formula & space group & system & theory & remark & result \\
\hline
H5O2BF4 & P2_1/c & - & ML-r²SCAN+rVV10 & - & mean electron mass 0.61 electron masses \\
amorphous Sm1O0.91N0.39 on Ge7Sn & - & - & ML-r²SCAN with hybrid band edges & a learned potential made the glass; this method failed a lab check; 4f levels left out & electron barrier 1.89 eV \\
Ca3Sb4N4H10O2S8 (100) surface & P-1 & from the bulk band edges & ML-HSE06 & - & ionization potential 5.74 eV \\
monolayer PbI2 on Pt3Sn(111) & - & - & ML-r²SCAN+rVV10 & - & unrelaxed work of separation 0.34 J/m² \\
ZnSc2Se2O8F2 & P-1 & - & ML-r²SCAN+U & without LO-TO splitting & top optical phonon 912 cm⁻¹ \\
InxGa1−xAs (x = 0.375)/Zn0.125Mg0.875S0.9375Te0.0625 heterojunction, pseudomorphic on InP(001) & - & - & ML-HSE06 + SOC & this method failed a lab check & electron barrier from the first layer into the second 1.07 eV \\
In3CsTe4 & P4/mcc & native indium interstitial, under the most favorable growth conditions for the defect & ML-r²SCAN+rVV10 with HSE06 band edges & further charges may be stable & formation energy with Fermi level in mid gap 0.68 eV \\
ZnTeO3 & Pnma & Li on Zn's site & an ML model of the study of a defect (r²SCAN+rVV10, against HSE06's band edges) & further charges may be stable & defect's formation energy in mid-gap, under the growth that favours it -0.45 eV \\
Au2GeMoO6 & C2/m & at 300 K & ML-r²SCAN & - & isotopically pure lattice thermal conductivity 8.2 W/(m K) \\
SnCs4O4 & P-1 & 300 K & ML-r²SCAN & - & isotopically pure lattice thermal conductivity 0.54 W/(m K) \\
ML molybdenum diselenide supported on molybdenum (111) & - & - & ML-r²SCAN+rVV10 & - & unrelaxed work of separation 1.67 J/m² \\
yttrium platinum antimonide (110) (F-43m)/lanthanum fluorosulfide (101) (P4/nmm), fit 3 & - & - & ML-r²SCAN+rVV10 with HSE06 band edges & - & valence offset (film less substrate) 2.58 eV \\